formula	symmetry	system	theory	defect formation enthalpy ΔHf [eV]
Ba8Rh3Pd	R-3m	neutral Ba vacancy (VBa), Ba-rich	ML-r²SCAN	1.76
Hf5Ta2AlN5	Cmcm	neutral Al vacancy (VAl), Al-rich	ML-r²SCAN	1.71
V5S4	I4/m	neutral S vacancy (Vac_S), S-rich	ML-r²SCAN	4.05
LiCa3GaSb2S2	P2/m	neutral S vacancy, S-rich	ML-r²SCAN	5.22
Pd2TaGa	Fm-3m	neutral Pd vacancy, Pd-rich	ML-r²SCAN	1.00
Tl2ZnGeTe4	I-42m	neutral Te vacancy, Te-rich	ML-r2SCAN+rVV10	1.32
Nb2Co2GaSb	I-42d	neutral Nb vacancy (VNb), Nb-rich	ML-r²SCAN	4.13
CuZrB2	R-3m	neutral B vacancy (VB), B-rich	ML-r²SCAN	2.04
TaTiP	Cmmm	neutral P vacancy (VP), P-rich	ML-r²SCAN	4.21
SbTaO4	P21/m	neutral O vacancy, O-rich	ML-r2SCAN+rVV10	4.48
NiNbN2	R-3m	neutral N vacancy, N-rich	ML-r²SCAN	0.71
Na2PbPuS4	P2/m	neutral Pb vacancy, Pb-rich	ML-r2SCAN+rVV10	2.94
ordered Cd0.25Zn0.75Ni	P-43m	neutral Zn vacancy (VZn), Zn-rich	ML-r²SCAN	1.52
K3GeTe3	P-1	neutral Te vacancy, Te-rich	ML-r2SCAN+rVV10	1.49
RhSi2	Cmce	neutral Rh vacancy, Rh-rich	ML-r²SCAN	3.29
Sr2Mg2Sb2Se	R-3m	neutral Se vacancy, Se-rich	ML-r²SCAN	5.17
TaPt2	Immm	neutral Pt vacancy, Pt-rich	ML-r²SCAN	2.39
Mg2CuTi3(VO4)6	R3	neutral O vacancy (Vac_O), O-rich	ML-r2SCAN+U	2.12
WS2	R3m	neutral S vacancy (VS), S-rich	ML-r2SCAN+rVV10	3.25
Mg3AgZn	Cmcm	neutral Ag vacancy (VAg), Ag-rich	ML-r²SCAN	0.83
LaScO3	I4/mcm	neutral O vacancy (VO), O-rich	ML-r2SCAN+U	6.85
KNdPdO3	C2/m	neutral O vacancy, O-rich	ML-r²SCAN	2.80
V2RuPt	Cmmm	neutral Pt vacancy (Vac_Pt), Pt-rich	ML-r²SCAN	3.63
TiWN2	Pnma	neutral N vacancy (VN), N-rich	ML-r²SCAN	1.80
YMoN3	R3c	neutral N vacancy, N-rich	ML-r²SCAN	1.50
W4ReN3	P3m1	neutral N vacancy (VN), N-rich	ML-r²SCAN	1.75
PtAl2	Pnnm	neutral Pt vacancy (VPt), Pt-rich	ML-r²SCAN	3.74
Ni2MnGe	Fm-3m	neutral Ge vacancy (VGe), Ge-rich	ML-r²SCAN	1.38
ordered Al6Te3.5Se3.5	P21/m	neutral Al vacancy (VAl), Al-rich	ML-r2SCAN+rVV10	0.41
WCe35N19	Cm	neutral N vacancy (VN), N-rich	ML-r²SCAN	3.36
CaBiGaO5	C2/c	neutral O vacancy (VO), O-rich	ML-r2SCANh	1.59
ordered KLaSn8Se2.5S15.5	R3m	neutral Se vacancy (VSe), Se-rich	ML-r²SCAN	1.66